Machine-learning estimates, not calculations

cubic NiSi₂ (111) deposited on tetragonal Pa (110)
functional: estimated r2SCAN+rVV10
work of separation: 3.32 J/m²

tetragonal In (101) deposited on orthorhombic GdScO₃ (001)
functional: estimated r2SCAN+rVV10
remark: this method failed a lab check: work of separation
work of separation: 0.78 J/m²

monoclinic BaTi₂O₅ (101̄) deposited on tetragonal LaCuOSe (100)
functional: estimated r2SCAN+rVV10
work of separation: 1.52 J/m²

cubic ErSb (100) deposited on hexagonal CaAgAs (101̄0)
functional: estimated r2SCAN+rVV10
remark: this method failed a lab check: work of separation
work of separation: 1.28 J/m²

Na (110) deposited on Ca-terminated CaTiO₃ (010)
functional: estimated r2SCAN+rVV10
remark: this method failed a lab check: a work of adhesion's change between two substrates
work of separation: 0.48 J/m²

cubic KTaO₃ (100) deposited on cubic SiGe (110)
functional: estimated r2SCAN+rVV10
work of separation: 0.7 J/m²

orthorhombic Sr₃SiO (010) deposited on orthorhombic CaSO₄ (010)
functional: estimated r2SCAN+rVV10
work of separation: 0.94 J/m²

P4/nmm HfSiS(001) on Cmcm LaRh(010)
functional: estimated r2SCAN+rVV10
work of separation: 1.17 J/m²

monoclinic Pd₅B₂ (100) deposited on monoclinic Sr₂Ru₃O₁₀ (100)
functional: estimated r2SCAN+rVV10
work of separation: 1.43 J/m²

hexagonal Tc (101̄1) deposited on tetragonal WSi₂ (101)
functional: estimated r2SCAN+rVV10
work of separation: 4.77 J/m²

Mg (0001) deposited on OsB₂ (210)
functional: estimated r2SCAN+rVV10
remark: this method has passed no lab check, and failed one on pairs that react
work of separation: 2.43 J/m²

cubic LuN (100) deposited on tetragonal Sr₂TiO₄ (001)
functional: estimated r2SCAN+rVV10
work of separation: 0.78 J/m²

P42/mnm IrO2(100) on Fm-3m SnTe(100)
functional: estimated r2SCAN+rVV10
remark: this method failed a lab check: work of separation
work of separation: 1.75 J/m²

cubic TbZn (100) deposited on cubic Al (111)
functional: estimated r2SCAN+rVV10
work of separation: 2.46 J/m²

I41/amd Mo2N(001) on Pm-3m ThRh3(110)
functional: estimated r2SCAN+rVV10
work of separation: 3.94 J/m²

rhombohedral PdCoO₂ (0001) deposited on tetragonal CuAu (001)
functional: estimated r2SCAN+rVV10
work of separation: 4.02 J/m²

R-3m HgIn(01-12) on P6/mmm ZrB2(10-11)
functional: estimated r2SCAN+rVV10
work of separation: 1.82 J/m²

Fm-3m Ag(111) on Cmc21 BaZnF4(110)
functional: estimated r2SCAN+rVV10
remark: this method failed a lab check: work of separation
work of separation: 0.4 J/m²

tetragonal Co₂B (110) deposited on cubic LaCd (110)
functional: estimated r2SCAN+rVV10
work of separation: 3.55 J/m²

rhombohedral Ti₂O₃ (112̄0) deposited on monoclinic ZrO₂ (110)
functional: estimated r2SCAN+rVV10
remark: this method failed a lab check: work of separation
work of separation: 1.66 J/m²

P21/c MoO2(100) on I4/mmm Pt2Si(101)
functional: estimated r2SCAN+rVV10
work of separation: 1.11 J/m²

P4/mmm CuAu(101) on P4/nmm WO3(001)
functional: estimated r2SCAN+rVV10
remark: this method failed a lab check: work of separation
work of separation: 0.61 J/m²

rhombohedral SrSn₂As₂ (0001) deposited on hexagonal Mg (0001)
functional: estimated r2SCAN+rVV10
work of separation: 0.65 J/m²

monoclinic CoGe (110) deposited on tetragonal TiAl₃ (112)
functional: estimated r2SCAN+rVV10
work of separation: 3.27 J/m²

tetragonal Zr₃Te (100) deposited on W (100) [Im3̄m]
functional: estimated r2SCAN+rVV10
work of separation: 4.51 J/m²

cubic Sc₃InN (110) deposited on cubic BaSe (100)
functional: estimated r2SCAN+rVV10
remark: this method failed a lab check: work of separation
work of separation: 0.93 J/m²

Sb(0001) on SrF2(110) (fluorite structure)
functional: estimated r2SCAN+rVV10
remark: this method failed a lab check: a work of adhesion's change between two substrates
work of separation: 0.22 J/m²

I4/mmm Ba2ZnN2(101) on R-3c TeO3(11-20)
functional: estimated r2SCAN+rVV10
work of separation: 1.65 J/m²

cubic ScPt₃ (111) deposited on hexagonal Al₅C₃N (0001)
functional: estimated r2SCAN+rVV10
remark: this method failed a lab check: work of separation
work of separation: 1.98 J/m²

cubic Au (111) deposited on hexagonal CdSe (112̄0)
functional: estimated r2SCAN+rVV10
remark: this method failed a lab check: work of separation
work of separation: 0.79 J/m²

rhombohedral Bi (011̄2) deposited on cubic DyH₂ (110)
functional: estimated r2SCAN+rVV10
work of separation: 1.04 J/m²

Al (001) deposited on Li₂O (111)
functional: estimated r2SCAN+rVV10
remark: this method failed a lab check: a work of adhesion's change between two substrates
work of separation: 0.45 J/m²